# Properties predicted by machine learning for known or invented materials (not calculations)

Within ML-DFT (r2SCAN), a neutral vacancy on the Zn sublattice in ScZn₃ (space group P6₃/mmc) (Zn-rich chemical potentials) is found to have an energy of formation of 1.06 eV. A neutral Pt vacancy in SmPtGa4 (space group Cmcm) (Pt-rich) was studied in ML-DFT (r2SCAN), where its energy of formation equals 2.60 eV. A neutral vacancy on the Ni sublattice in Bi₅Ni₈Pd₂Ti₃ (space group C2/m) (Ni-rich chemical potentials) was studied in ML-DFT (r2SCAN), where its energy of formation equals 0.41 eV. Within ML-DFT (r2SCAN), a neutral Sc vacancy in Sc4TaNb3C8 (space group P3m1) (Sc-rich) is found to have an energy of formation of 5.54 eV. Within ML-DFT (r2SCAN), a neutral vacancy on the B sublattice in B₅InIr₆ (space group C2/m) (B-rich chemical potentials) is found to have an energy of formation of 0.17 eV. Within ML-r2SCAN+rVV10, a neutral Se vacancy in ZrSnGe2Se6 (space group P312) (Se-rich) is found to have an energy of formation of 1.84 eV. Within ML-DFT (r2SCAN), a neutral vacancy on the C sublattice in CSc₂ (space group I4₁/amd) (C-rich chemical potentials) is found to have an energy of formation of 2.09 eV. A neutral vacancy on the Te sublattice in SnTe₆Ti (space group C2/m) (Te-rich chemical potentials) was studied in ML-r2SCAN+rVV10, where its energy of formation equals 0.81 eV. Within ML-r2SCAN+rVV10, a neutral Na vacancy in Na3Ca3GaP4 (space group P63mc) (Na-rich) is found to have an energy of formation of 1.73 eV. A neutral B vacancy in B3SbTe3 (space group Ia-3) (B-rich) was studied in ML-r2SCAN+rVV10, where its energy of formation equals 0.82 eV. Within ML-r2SCAN+rVV10, a neutral vacancy on the O sublattice in O₁₀Si₃Sn₃ (space group P4₂/nmc) (O-rich chemical potentials) is found to have an energy of formation of 4.67 eV. A neutral vacancy on the Cu sublattice in BiCuMgS₃ (space group P2₁/m) (Cu-rich chemical potentials) was studied in ML-DFT (r2SCAN), where its energy of formation equals 0.11 eV. Within ML-DFT (r2SCAN), a neutral vacancy on the W sublattice in β-Mn-type Al₂CW₃ (W-rich chemical potentials) is found to have an energy of formation of 1.20 eV. A neutral vacancy on the O sublattice in GeO₅ZnZr (space group P1̄) (O-rich chemical potentials) was studied in ML-DFT (r2SCAN), where its energy of formation equals 3.62 eV. A neutral W vacancy in TiW7 (space group R-3m) (W-rich) was studied in ML-DFT (r2SCAN), where its energy of formation equals 4.03 eV. Within ML-DFT (r2SCAN), a neutral Ti vacancy in TiFe7Co2IrRh (space group P4mm) (Ti-rich) is found to have an energy of formation of 2.83 eV. Within ML-DFT (r2SCAN), a neutral vacancy on the Zn sublattice in AlIr₂La₆Zn₂₁ (space group R3) (Zn-rich chemical potentials) is found to have an energy of formation of 0.62 eV. Within ML-r2SCAN+rVV10, a neutral vacancy on the Zn sublattice in Ba₂Bi₂Zn (space group Ibam) (Zn-rich chemical potentials) is found to have an energy of formation of 0.89 eV. A neutral Rh vacancy in CaAuRh (space group C2/m) (Rh-rich) was studied in ML-r2SCAN+rVV10, where its energy of formation equals 0.75 eV. A neutral vacancy on the Ge sublattice in GeSnTe₃ (space group P1) (Ge-rich chemical potentials) was studied in ML-r2SCAN+rVV10, where its energy of formation equals 0.91 eV. A neutral vacancy on the O sublattice in AlCdIO₆ (space group P3̄1c) (O-rich chemical potentials) was studied in ML-DFT (r2SCAN), where its energy of formation equals 2.32 eV. A neutral vacancy on the Si sublattice in InS₂₁Si₃Y₉ (space group R3) (Si-rich chemical potentials) was studied in ML-DFT (r2SCAN), where its energy of formation equals 4.26 eV. Within ML-r2SCAN+rVV10, a neutral vacancy on the Se sublattice in Cd₃MgSe₄ (space group P4̄3m) (Se-rich chemical potentials) is found to have an energy of formation of 3.14 eV. Within ML-DFT (r2SCAN), a neutral vacancy on the S sublattice in Cr₂Rh₃S₈Zn (space group Pmm2) (S-rich chemical potentials) is found to have an energy of formation of 2.78 eV. A neutral vacancy on the Rb sublattice in Cs₃Pr₄RbTe₈ (space group R3̄m) (Rb-rich chemical potentials) was studied in ML-r2SCAN+rVV10, where its energy of formation equals 3.08 eV. Within ML-r2SCAN+rVV10, a neutral vacancy on the Ga sublattice in As₄Ga₂MgSi (space group Pmn2₁) (Ga-rich chemical potentials) is found to have an energy of formation of 3.66 eV. Within ML-r2SCAN+rVV10, a neutral vacancy on the Se sublattice in AgAlSe₄Sn (space group I4̄) (Se-rich chemical potentials) is found to have an energy of formation of 1.91 eV. A neutral vacancy on the N sublattice in Br₃H₄NSn (space group Pnma) (N-rich chemical potentials) was studied in ML-DFT (r2SCAN), where its energy of formation equals 2.85 eV. A neutral Cu vacancy in Y4CuSe3 (space group R-3m) (Cu-rich) was studied in ML-r2SCAN+rVV10, where its energy of formation equals 0.33 eV. A neutral vacancy on the N sublattice in Hf₅N₈Y₃ (space group R3̄m) (N-rich chemical potentials) was studied in ML-DFT (r2SCAN), where its energy of formation equals 4.01 eV. A neutral vacancy on the Tl sublattice in LaO₈TlW₂ (space group I4̄) (Tl-rich chemical potentials) was studied in ML-DFT (r2SCAN), where its energy of formation equals 1.91 eV. Within ML-DFT (r2SCAN), a neutral vacancy on the Ge sublattice in C₈Cu₁₀Ge₃Ta₇ (space group P6₃/mmc) (Ge-rich chemical potentials) is found to have an energy of formation of 0.72 eV.